Estimated by a model fitted to DFT

{"formula": "4H-silicon carbide", "case": "Crᵢ-V(Si)", "xc": "estimated HSE06", "remark": "shallow levels aren't counted", "(+/0) charge transition level above the VBM [eV]": 0.91}
{"formula": "α-aluminum oxide", "sg": "R3̄c, No. 167", "case": "Liᵢ-Mo(Al)", "xc": "ML-predicted HSE06", "remark": "shallow levels aren't counted", "(4+/3+) charge transition level above the VBM [eV]": 1.29}
{"formula": "ferroelectric orthorhombic hafnia", "case": "Feᵢ-Ag(Hf)", "xc": "ML-predicted HSE06", "complex binding energy (neutral defects, positive = bound) [eV]": 6.35}